# Surrogate-model predictions for materials that may not exist

Q: What does an ML model of a learned potential give for a-GeSiSbSe (atomic ratio Ge:Si:Sb:Se = 31:12:12:45)?
A: The density is 4.38 g/cm³.

Task: estimate the ML model of a learned potential result for a-Te19.2Si12.3Sr2.7O65.8.
Answer: density 3.96 g/cm³

Q: What does an ML model of a learned potential give for a-La20.3Ta14.1O65.6?
A: The density is 6.09 g/cm³.

Task: estimate the ML model of a learned potential result for a-GaSiAsTeSe (atomic ratio Ga:Si:As:Te:Se = 7:6:55:7:25).
Answer: density 4.46 g/cm³

Task: estimate the ML model of a learned potential result for a-Al14.2Ta10.3La9.2Si1.8O64.5.
Answer: density 5.66 g/cm³

Task: estimate the ML model of a learned potential result for amorphous Ga90Al10 oxide.
Answer: density 4.16 g/cm³

Q: What does an ML model of a learned potential give for amorphous Si10Ga4Te74Se12?
A: The density is 5.12 g/cm³.

Q: What does an ML model of a learned potential give for amorphous Sb60Y24Al11Ti5 oxynitride with 5% N?
A: The density is 4.79 g/cm³.

Task: estimate the ML model of a learned potential result for a-AsTeS (atomic ratio As:Te:S = 60:15:25).
Answer: density 4.18 g/cm³

Q: What does an ML model of a learned potential give for a-Mg23.5Si14.7Ta3.8O50N8.1?
A: The density is 3.51 g/cm³.

Q: What does an ML model of a learned potential give for a-GaGeSiSe (atomic ratio Ga:Ge:Si:Se = 5:16:7:72)?
A: The density is 3.82 g/cm³.

Task: estimate the ML model of a learned potential result for a-GeAsSbSe (atomic ratio Ge:As:Sb:Se = 8:31:10:51).
Answer: density 4.45 g/cm³